Estimated by a model fitted to DFT

crystal  method  remark  work of separation [J m⁻²]
tetragonal Cu<sub>2</sub>ZnSnSe<sub>4</sub> (100) covered by hexagonal Mg (0001)  surrogate r2SCAN+rVV10  this method failed a lab check: work of separation  1.26
loellingite FeAs<sub>2</sub> (001) covered by orthorhombic Ru<sub>2</sub>Si (001)  surrogate r2SCAN+rVV10  this method failed a lab check: work of separation  3.25